Estimates from a network trained on simulations for real and hypothetical materials (not simulated directly):

When C$_{24}$H$_{20}$Cl$_6$O$_2$ in #2 is calculated with ML-r2SCAN+rVV10, the modulus of elasticity in tension is 14.1 GPa.
When a film of AcH$_2$(111) on Ir(110), lattice match 3 is calculated with ML-r2SCAN+rVV10, the Φ(AcH$_2$) − Φ(Ir) is -2.66 eV.
When AlGa$_3$O$_7$Zn in #69 is calculated with ML-r2SCAN, the elastic constant C$_{33}$ is 328 GPa.
We ran ML-r2SCAN on Al$_3$Fe$_{14}$Mo$_2$ in #12 and found that its modulus of elasticity in tension is 191 GPa.
When Y2Cu3Ge in P63/mmc is calculated with ML-r2SCAN, the CIELAB lightness L* is 77.8.
We ran ML-r2SCAN with HSE06 band edges on a Fe contact to β-Ga$_2$O$_3$(001) (remark: this method failed a lab check) and found that its φ$_{Bp}$ is 3.62 eV.
When Fe$_4$Ga$_3$HoO$_{12}$ in #155 is calculated with ML-r2SCAN, the largest thin-film piezoelectric coefficient e$_{31}$,f is 1.32 C/m².
We ran ML-r2SCAN+rVV10 on SSnZn in #11 and found that its average phonon frequency is 147 1/cm.
When Mg2Co5 in I4/mmm is calculated with ML-r2SCAN, the daylight transmittance of a 10 nm film is 24.2 %.
We ran ML-r2SCAN on Nb10Ga6C in P-31m and found that its E$_{ZPE}$ is 38.2 meV per atom.
When Cu$_2$F$_8$Sn in #12 is calculated with ML-r2SCAN+rVV10 shifted to the HSE06 gap, the refractive index at 589 nm is 1.54.
When Nd2Mn8BMo in P3m1 is calculated with ML-r2SCAN, the √⟨v_F²⟩ is 1.12 ×10⁵ m/s.
When Mg$_2$Pt$_5$ in #139 is calculated with ML-r2SCAN, the elastic constant C$_{11}$ is 271 GPa.
We ran ML-r2SCAN on YPdPt6Al4 in I-4m2 and found that its lowest Drude plasma frequency is 3.18 eV.
When AlAs$_2$Er$_6$ in #189 is calculated with ML-r2SCAN, the wavelength of the dip in reflectivity is 425 nm.
When Al$_2$F$_4$O$_6$PbSe$_2$ in #167 is calculated with ML-r2SCAN, the DFT+SOC formation energy is -2.28 eV atom⁻¹.
We ran ML-r2SCAN on Sr3ZrTi2O9 in Pmm2 and found that its average phonon frequency is 312 1/cm.
When CdMn$_3$S$_8$Y$_3$ in #166 is calculated with ML-r2SCAN, the volume is 21.5 Å³/atom.
We ran ML-HSE06 on Na2NpCl6 in P42/mnm and found that its predicted direct gap E$_g$^dir is 3.56 eV.
When BCe$_4$S$_3$ in #65 is calculated with ML-r2SCAN, the elastic constant C$_{11}$ is 140 GPa.
We ran ML-r2SCAN+U on La$_2$O$_4$V in #139 and found that its frequency of the uppermost LO branch as q → 0 is 646 1/cm.
When AgF$_6$InOs$_2$ in #146 is calculated with ML-r2SCAN + spin-orbit coupling, the spin-orbit-induced spin splitting in the conduction band is 21.0 meV.
When Mn6Ga3Si4Ag3C2S16 in Cc is calculated with ML-r2SCAN, the c$_V$(298 K) is 0.486 J/g·K.
When Tl3Ir2H9 in P63/mmc is calculated with ML-r2SCAN + spin-orbit coupling, the linear spin-splitting coefficient of the conduction band is 0.0000 eV Å.